Machine-learning estimates for materials that may not exist

Calculations on tetragonal HfGeS (space group P4/nmm) with ML-r2SCAN+rVV10 yield a DOS at the Fermi level of 0.139 per eV per atom.
Calculations on LaPtZnSi2 (space group I-4m2) with ML-r2SCAN yield an elastic constant C11 of 204 GPa.
With ML-r2SCAN, we obtain for monoclinic Ga2Cu3Ca2 (space group C2/m) an interband ε2 at 5 eV of 5.26.
With ML-r2SCAN, we obtain for monoclinic CuAl2B4O10 (space group P21/c) an elastic constant C66 of 117.5 GPa.
Calculations on tetragonal Hg3Zn2S5 (space group P42/m) with ML-HSE06 yield a net spin moment of 0.000 μ_B/atom.
Calculations on the monoclinic TlSbS2 (111) surface (space group C2/c) with ML-r2SCAN+rVV10 yield an estimated surface band gap of 1.41 eV.
With ML-r2SCAN, we obtain for orthorhombic InKSe2 (space group Pcca) an effective mass of the hole polaron of 1.98 m_e.
Calculations on cubic CaGaCuGe3Ir (space group F-43m) with ML-r2SCAN yield a shear wave velocity of 1.79 km/s.
Calculations on monoclinic GaCuTeSe (space group Cc) (evaluated at temperature T = 300 K) with ML-r2SCAN yield an off-diagonal contribution to lattice thermal conductivity in percent of 1.2.
Calculations on monoclinic Ti7Pt3 (space group C2/m) with ML-r2SCAN yield a ρ × λ (worst axis) of 34.4 ×10⁻¹⁶ Ω m².
With ML-r2SCAN, we obtain for orthorhombic In4Ag2Ba (space group Pmm2) an interband ε2 at 3 eV of 10.7.
Calculations on rhombohedral MoWGa2Ba4O12 (space group R-3m) with ML-r2SCAN+U shifted to the HSE06 gap yield a theoretical maximum power conversion efficiency of a 0.5 μm thick solar cell from direct absorption of 12.2 %.